Neural-network predictions.

ML-r2SCAN meta-GGA gives crystalline Si₃W in contact with ZrO₂, interfacial oxygen 4.5 nm⁻² (remark: a learned potential made the glass; this method failed a lab check) an effective work function of the metal on the dielectric of 3.9 eV.
ML-r2SCAN+rVV10 gives Pb2Cu3O2(NO3)2(SO3)2 (space group Cmc21) a me* of 8 m_e.
ML-r2SCAN meta-GGA predicts that the (110) surface plane of AlHfO₆Sb (space group P4₂nm) (from the bulk band edges) has a valence band maximum below the vacuum level of 8.1 eV.
ML-r2SCAN meta-GGA predicts that MnSi in contact with Al₂O₃, interfacial oxygen 7 nm⁻² (remark: a learned potential made the glass; this method failed a lab check) has an effective work function of the metal on the dielectric of 4.9 eV.
ML-r2SCAN meta-GGA gives GeMgO₄Zn (space group Imma) an estimated energy gap of 3.0 eV.
ML-r2SCAN+rVV10 gives the (31-1) surface of BeZn2Te3 (space group Cc) a valence band maximum below the vacuum level of 5.4 eV.
ML-r2SCAN meta-GGA gives Cu₆Ni₇ (space group R3̄m) an E_form of 0.1 eV atom⁻¹.
ML-r2SCAN+rVV10 with HSE06 band edges predicts that monoclinic NdSe₂(100) on top of tetragonal HgCdTe₂(100) [zincblende (110)] (remark: 4f levels left out) has a valence-band edge of the film above that of the substrate of -0.1 eV.